Rough figures, taken from calculations and perturbed at random

approximate HSE06 predicts that N on O's site next to Ta on Zr's site in monoclinic ZrO2 in P21/c has a pair binding energy for a Fermi level at mid-gap of 0.63 eV.
approximate HSE06 predicts that a complex of Li on the Zn sublattice and one Cl atom in place of a host O atom at nearest-neighbour separation in wurtzite ZnO (remark: Li_Zn probably holds its hole too weakly here) has a complex binding energy with E_F at mid-gap of 1.06 eV.
approximate HSE06 predicts that the +1 state of S_Si with a neighbouring V_Si in Si in Fd-3m (diamond-cubic, unpaired electrons: 1) (remark: The lowest form's or the saddle's largest moves, in the smaller cell and then in HSE06, add up to over 0.8 Å, so HSE06's value is less sure) has a migration energy (in all three dimensions) of 2.03 eV.
approximate HSE06 predicts that the Mg_Al-V_Al complex in θ-Al2O3 in C2/m (remark: Mg_Al–v_Al(-3) may not be converged; Mg_Al–v_Al can rearrange into a lower defect) has a complex binding energy for total charge -3 of -0.36 eV.
approximate HSE06 gives Al on Hf's site next to Al on Hf's site in HfZrO4 in Pc (an ordered alloy) (remark: the host may rearrange around Al_Hf–Al_Hf(0)) a charge-neutral pair binding energy of 1.54 eV.
approximate r2SCAN predicts that Ga(W) diffusing via V(W) in W (bcc) has an activation energy for migration (in all three dimensions) of 2.88 eV.
approximate HSE06 predicts that Re on Mo's site next to Se on S's site in 2H-MoS2 in P63/mmc (remark: the donor level of Re_Mo is probably too deep) has a binding energy (positive if they attract) (Re_Mo(0) + Se_S(0) → Re_Mo–Se_S(0)) of -0.38 eV.
approximate HSE06 predicts that the B_Ga-In_Ga complex in zinc-blende GaAs in F-43m has a neutral binding energy of -0.07 eV.
approximate HSE06 predicts that interstitial Pd atoms [0] in α-quartz SiO2 has a diffusion barrier (along [0 0 1]) of 0.32 eV.
approximate HSE06 predicts that the 1NN complex of Zr at a site normally held by Ga with a vacancy on the Ga sublattice in β-Ga2O3 in C2/m (remark: the host may rearrange around Zr_Ga–v_Ga(+1); Zr_Ga–v_Ga can rearrange into a lower defect; v_Ga can rearrange into a lower defect) has a reaction energy gain for Zr_Ga(+1) + v_Ga(0) → Zr_Ga–v_Ga(+1) of 0.02 eV.
approximate HSE06 predicts that an extra H atom between lattice sites directly beside the Li-on-Zn substitution in zinc-blende ZnSe has a charge-conserving binding energy for Li_Zn(-1) + H_i(+1) → Li_Zn–H_i(0) of 0.36 eV.
approximate HSE06 gives a nearest-neighbor pair of N substituting for O and a Mg atom occupying a Sc site in cubic Sc2O3 in Ia-3 a pair binding energy (Mg_Sc(-1) + N_O(-1) → Mg_Sc–N_O(-2)) of -0.55 eV.
approximate HSE06 predicts that Ta in interstitial configuration with charge +5 in TiO2 in P42/mnm (rutile) (remark: r2SCAN's barrier changed by -0.34 eV from the smaller supercell to the larger, so it may not be converged in the cell's size; In r2SCAN another form that isn't compact lies up to 0.2 eV below the one that the barrier counts from) has an energy barrier for diffusion (excluding formation) (within the (0 0 1) plane) of 0.86 eV.
approximate HSE06 predicts that the first-neighbour pair formed by one Sn atom in place of a host C atom and the V_C defect in diamond has a binding energy (positive if they attract) (Sn_C(0) + v_C(+2) → Sn_C–v_C(+2)) of 9.55 eV.
approximate HSE06 gives the Cl_C-Si_C complex in 4H-SiC an energy of the 0/-1 transition above the valence band top of 2.87 eV.
approximate HSE06 gives the nearest-neighbour configuration of an empty O lattice site and N substituting for O in monoclinic HfO2 a stabilization energy of the pair in N_O(+2) + v_O(+2) → N_O–v_O(+4) of -0.4 eV.
approximate r2SCAN predicts that N migration by the interstitial mechanism in Al in Fm-3m (fcc) has a migration enthalpy (in all three dimensions) of 1.45 eV.
approximate HSE06 gives the N_Se substitutional defect as a nearest neighbour of a single N atom replacing Se in bulk 2H-WSe2 (remark: N_Se–N_Se(-1) has its parts in two layers) a location of ε(0/-1) above the valence band edge of 0.02 eV.
approximate HSE06 gives Fe_i in charge state +3 in YF3 in Pnma (orthorhombic, unpaired electrons: 5) a migration barrier (along [0 1 0]) of 2.41 eV.
approximate HSE06 predicts that Al substituting for Ti next to a Nb_Ti substitution in tetragonal SrTiO3 in I4/mcm (remark: sensitive to the host's soft mode; the perfect host can distort, which the reference lacks) has a binding energy (positive if they attract) (between neutral defects) of 2.7 eV.
approximate HSE06 gives the V_W defect paired with a single S vacancy at nearest-neighbour distance in 2H-WS2 a pair binding energy at total charge 0 of 2.05 eV.
approximate HSE06 predicts that Fe in interstitial configuration carrying total charge +3 in GeO2 in P42/mnm (rutile, unpaired electrons: 1) (remark: By the program's test, r2SCAN's top is a crossing of two electronic states, and not a smooth saddle; If the spin changes on the way, to 3 unpaired electrons, the barrier in r2SCAN in the smaller cell could be as low as 1.03 eV; If the spin changes on the way, to 5 unpaired electrons, the barrier in r2SCAN could be as low as 0.42 eV; In HSE06 the form with 5 unpaired electrons is 0.19 eV lower, and its own barrier is 0.32 eV) has a kinetic barrier to long-range diffusion (along [0 0 1]) of 1.36 eV.
approximate r2SCAN predicts that Mg migration by the vacancy mechanism in ZnS in F-43m (zinc-blende, on Zn's site, paired with a vacancy of Zn, charge -2) has a diffusion barrier (in all three dimensions) of 1.67 eV.
approximate HSE06 gives a vacancy of O next to a vacancy of O in rutile SnO2 a binding energy (positive if they attract) (Fermi level at the conduction band's bottom) of 1.07 eV.